# Approximate values from a learned model for known or invented materials (not simulated directly)

[ML-HSE06 with spin–orbit coupling] AlSb/In0.125Al0.875As on InP(001) (remark: this method failed a lab check): valence band offset of AlSb with respect to In₀.₁₂₅Al₀.₈₇₅As = 0.8 eV
[ML-r2SCAN meta-GGA] Ta₂CrMn in Fm3̄m, cubic: bulk modulus K = 232 GPa
[ML-r²SCAN with hybrid band edges] GaN–a-Be₀.₆La₀.₄O₁.₂ interface (remark: a learned potential made the glass; this method failed a lab check): electron tunneling barrier = 2.0 eV
[ML-r2SCAN meta-GGA] Rb₃HPo₂O₈ in C2/m, monoclinic: effective mass of electrons = 0.8 m_e
[ML-r2SCAN meta-GGA] LiGaCr₂O₈ in C2/m, monoclinic: electronic dielectric constant = 3.9
[ML-r2SCAN meta-GGA] Cr3CN2 in Immm: ΔEf = -0.4 eV per atom
[an ML model of a learned potential] amorphous Si₁₈.₁Al₁₄.₁Y₅.₆Ti₂.₄O₃₈.₃N₂₁.₅: specific mass = 3.3 g cm⁻³
[ML-r2SCAN meta-GGA] amorphous P53Se47 (remark: a learned potential made the glass): static dielectric constant = 10
[ML-r2SCAN meta-GGA] CuNaTeS(010) surface in Cc, monoclinic, from the bulk band edges: IP = 4.5 eV
[ML-r2SCAN meta-GGA] Ba₃Bi₂ZnO₉ in P6₃/mmc, hexagonal: estimated energy gap = 0.9 eV
[ML-r²SCAN with HSE06's shift] amorphous B₂₆.₈Si₆.₈Ge₄.₂O₆₂.₂ (remark: a learned potential made the glass; this method failed a lab check): estimated Tauc optical gap = 6.8 eV
[ML-r2SCAN meta-GGA] amorphous Al48Ge37Si15 oxide (remark: a learned potential made the glass): static dielectric constant = 7.3